Compound & Functional & Remark & Work of adhesion (W$_{ad}$) [J/m²] \\
\hline
Bi$_{4}$S$_{3}$Se$_{3}$ in bilayer form & ML-r2SCAN+rVV10 & this method failed a lab check & 0.286 \\
PbBi$_{2}$S$_{4}$ in bilayer form & ML-r2SCAN+rVV10 & this method failed a lab check & 0.280 \\
GaSiTe$_{3}$ in bilayer form & ML-r2SCAN+rVV10 & this method failed a lab check & 0.271 \\
Lu$_{2}$GeI$_{2}$ in bilayer form & ML-r2SCAN+rVV10 & this method failed a lab check & 0.239 \\